# ML estimates for materials that may not exist

tetragonal Fr₂CsSr₂F₇ (I4/mmm, #139) was studied in ML-r2SCAN, where its hole mass equals 7 m_e.
Within ML-r2SCAN, tetragonal PrCd₂InAsP₉ (I4̄, #82) is found to have a hole mass of 0.7 m_e.
triclinic Na₂LiP₃O₉·4H₂O (P1̄, #2) was studied in ML-r2SCAN, where its hole mass equals 24 m_e.
Within ML-r²SCAN, without spin-orbit coupling, averaged at 300 K, over all directions, WN2 (P6422) is found to have a mean hole mass of 0.8 mₑ.
La4Au2O9 (Pbcn) was studied in ML-r2SCAN, where its hole mass equals 4 m_e.
orthorhombic CaMnO(AuO₄) (P2₁2₁2₁, #19) was studied in ML-r²SCAN+U, where its hole mass equals 5 m_e.
Within ML-r2SCAN, orthorhombic Mg₂ZrTi₃O₁₀ (Pca2₁, #29) is found to have a hole mass of 4 m_e.
monoclinic BiPS₂BrCl (C2/c, #15) was studied in ML-r²SCAN+rVV10, where its hole mass equals 1.9 m_e.
orthorhombic Pb₅Fe₂(CO₃)(SO₄)₃(OH)₆ (Pmn2₁, #31) was studied in ML-r²SCAN+rVV10, where its hole mass equals 5 m_e.
Within ML-r2SCAN, BeAlON (P63mc) is found to have a hole mass of 1.4 m_e.
orthorhombic BaAg₂SnTe₄ (I222, #23) was studied in ML-r2SCAN, where its hole mass equals 0.3 m_e.
orthorhombic K₂AgAs (Cmcm, #63) was studied in ML-r²SCAN+rVV10, where its hole mass equals 3.0 m_e.
TlBiCuCl6 (C2) was studied in ML-r²SCAN+rVV10, where its hole mass equals 4 m_e.
monoclinic Dy(OH)₂Cl (P2₁/m, #11) was studied in ML-r²SCAN+rVV10, where its hole mass equals 1.6 m_e.
tetragonal rubidium hexaiodotellurate (Rb₂TeI₆) (P4/mnc, #128) was studied in ML-r²SCAN+rVV10, where its hole mass equals 1.3 m_e.
monoclinic Ag₂BeGeTe₄ (P2₁, #4) was studied in ML-r²SCAN+rVV10, where its hole mass equals 0.4 m_e.
Within ML-r²SCAN+rVV10, orthorhombic MgAs₂S₄ (Pnma, #62) is found to have a hole mass of 1.2 m_e.
Within ML-r²SCAN+U, Na2SrFeV2O8 (C2/m) is found to have a hole mass of 7 m_e.
Within ML-r²SCAN+rVV10, hexagonal ordered In₀.₂₅Al₀.₇₅Te (P6₃mc, #186) is found to have a hole mass of 0.4 m_e.
triclinic Cs₂Li₂CoO₄ (P1̄, #2) was studied in ML-r²SCAN+U, where its hole mass equals 14 m_e.
triclinic Mn₈H₁₈Cu₃N₁₂O₆W₂ (P1̄, #2) was studied in ML-r²SCAN+rVV10, where its hole mass equals 6 m_e.
cubic NaBa₂AlO₄ (P2₁3, #198) was studied in ML-r²SCAN+U, where its hole mass equals 8 m_e.
Within ML-r2SCAN, orthorhombic BaNaScSe₃ (Cmcm, #63) is found to have a hole mass of 0.7 m_e.
Within ML-r²SCAN+rVV10, MgBe4S5 (I-4) is found to have a hole mass of 0.9 m_e.
Within ML-r²SCAN+rVV10, trigonal MgSn₃Se₄S₂Cl₂ (P3̄m1, #164) is found to have a hole mass of 1.3 m_e.
RhTiTaO6 (P42nm) was studied in ML-r²SCAN+U, where its hole mass equals 4 m_e.
Within ML-r2SCAN, tetragonal ytterbium niobate (YbNbO₄) (I4₁/a, #88) is found to have a hole mass of 6 m_e.
Within ML-r2SCAN, orthorhombic PrY₃Si₆Te₉Se₉ (P2₁2₁2₁, #19) is found to have a hole mass of 1.9 m_e.
monoclinic Cd₄BeO₅ (P2₁/c, #14) was studied in ML-r²SCAN+U, where its hole mass equals 1.8 m_e.
tetragonal Cs₅V₂Se₆ (P4₂/n, #86) was studied in ML-HSE06 with spin-orbit coupling where it matters, averaged at 300 K, where its mean hole mass in HSE06 equals 14 mₑ.
tetragonal Co₂ReO₆ (P4₂/mnm, #136) was studied in ML-r²SCAN+U, where its hole mass equals 3 m_e.
S8As2Se (Immm) was studied in ML-r²SCAN+rVV10, where its hole mass equals 1.1 m_e.